Machine-learning estimates, not calculations

- ferroelectric orthorhombic HfO₂, (Sc_{Hf}–Na_{Hf}) defect complex: ML-predicted DFT-HSE06 (remark: shallow levels aren't counted) transition level above valence band (-2/-4) 1.91 eV